Estimates, from a fitted model

For each compound: ML-estimated hardness [GPa]; ML-estimated formation energy [eV atom⁻¹]; ML-estimated melting temperature T_m [kelvin]; ML-estimated linear thermal expansion coefficient [10⁻⁶/K]
Gd2SnGa8, 2.78 -0.46 1100 16.6
HoMo12, 4.98 0.00 2500 6.2
GdSGa (P-62m, #189), 3.31 -1.5 1700 13.2
EuGe4, 2.88 -0.39 1000 15.3
SrPrAgS3, 2.25 -1.8 1500 14.1
AlPSe, 3.57 -0.74 1300 11.6
As2Al (I4/mcm), 5.3 -0.37 1200 9.0
Be0.31Zn0.69O, 6.8 -2.2 1900 6.2
ScCuPbSe3, 1.72 -1.0 1200 14.2
La4MgCo4 (Pbam, #55), 2.72 -0.12 900 13.0
TbSnCoO5, 11.6 -2.4 1900 8.5
ErGa6, 3.15 -0.32 860 17.1
Al7CdSi4Fe2W6, 9.7 -0.28 1800 9.1
Rh2GaB2, 9.0 -0.44 1500 10.0
Ti0.5W0.5C, 29.5 -0.61 3100 6.4
Mg3N, 3.50 -0.48 1200 16.7